Surrogate-model predictions

With surrogate r2SCAN, we obtain for the interstitial La atom [+3] in AlAs (zinc-blende) a diffusion barrier of 1.55 eV.
Calculations on the +3 state of Ga_int in ZnS (zinc-blende) with ML-r2SCAN yield a long-range migration barrier of 1.25 eV.
With estimated r2SCAN, we obtain for Ru_i in the +2 charge state in HfO2 (polar orthorhombic) an energy barrier for diffusion (excluding formation) of 3.28 eV.
Calculations on the +2 state of Pd atom at an interstitial site in zircon, ZrSiO4 with ML-predicted r2SCAN yield a migration barrier of 0.79 eV.
Calculations on S migration by the vacancy mechanism in GaAs (F-43m) (zinc-blende, on As's site, paired with a vacancy of As, charge 0) with surrogate r2SCAN yield an activation energy for migration of 2.54 eV.
Calculations on S on interstitial sites [-2] in SnO2 (rutile) with estimated r2SCAN yield an activation energy for migration of 0.53 eV.
With estimated r2SCAN, we obtain for P(i) [-1] in GaSb (zinc-blende) a migration energy of 0.7 eV.
Calculations on H(Ir) diffusing via V(Ir) in Ir (fcc) with ML-estimated r2SCAN yield a long-range migration barrier of 1.02 eV.
With ML-estimated r2SCAN, we obtain for F on Ag moving with a neighbouring V_Ag in Ag (Fm-3m) (fcc) a migration enthalpy of 0.7 eV.
With ML-predicted HSE06, we obtain for interstitial vanadium diffusion in zircon-type hafnium orthosilicate (#141) (net charge 0) a migration barrier of 0.93 eV.
Calculations on Te interstitial carrying total charge -2 in garnet Y3Al5O12 with ML-r2SCAN yield an activation energy for migration of 1.15 eV.
With ML-estimated r2SCAN, we obtain for Be_Zn–V_Zn pair [-2] in ZnSe (F-43m) (zinc-blende) a migration barrier of 1.49 eV.
Calculations on H_int, q = -1 in SiO2 (P3221) (α-quartz) with ML-estimated r2SCAN yield a migration energy of 0.73 eV.
Calculations on Ca hopping via vacancies in Pt (Fm-3m) (fcc, on Pt's site, paired with a vacancy of Pt) with surrogate r2SCAN yield a long-range migration barrier of 1.62 eV.
With ML-r2SCAN, we obtain for the Ga interstitial in charge state -1 in quartz-type GeO2 a hopping barrier for long-range diffusion of 1.25 eV.
With surrogate HSE06, we obtain for Mg on the Si site paired with a Si vacancy [-4] in 3C-SiC a long-range migration barrier of 4.06 eV.
Calculations on Cd in interstitial configuration in charge state +1 in Si3N4 (P63/m) (β-phase) with ML-predicted r2SCAN yield a hopping barrier for long-range diffusion of 0.13 eV.
With ML-estimated r2SCAN, we obtain for P on the Ti site paired with a Ti vacancy in the -3 charge state in TiO2 (P42/mnm) (rutile) a migration barrier of 1.94 eV.
Calculations on migration of interstitial Nb in La2O3 (P-3m1) (hexagonal, charge +5) with ML-estimated HSE06 yield a migration barrier of 1.69 eV.
Calculations on vacancy-assisted S on Co sites (with V_Co) in hcp Co with estimated r2SCAN yield an energy barrier for diffusion (excluding formation) of 0.81 eV.
Calculations on Zr in interstitial configuration in the +4 charge state in CdTe (F-43m) (zinc-blende) with surrogate r2SCAN yield a long-range migration barrier of 1.57 eV.
Calculations on selenium migration by the vacancy mechanism in ZrO2 (P42/nmc) (tetragonal, on O's site, paired with a vacancy of O, charge +2) with estimated HSE06 yield a long-range migration barrier of 1.96 eV.
Calculations on Ti in interstitial configuration [0] in InP (zinc-blende) with ML-estimated r2SCAN yield a migration barrier of 1.22 eV.
Calculations on diffusing Br interstitials, q = +3 in diamond with estimated r2SCAN yield a rate-limiting migration barrier of 3.45 eV.